Machine-learning estimates, not calculations

{"formula": "hexagonal Dy(0001)/orthorhombic Mo2C(010) interface", "xc": "ML-estimated r2SCAN+rVV10", "W_sep [J/m2]": 3.97}
{"formula": "cubic Yb(100)/trigonal Tm2O2S(0001) interface", "xc": "ML-estimated r2SCAN+rVV10", "remark": "this method failed a lab check: work of separation", "W_sep [J/m2]": 1.78}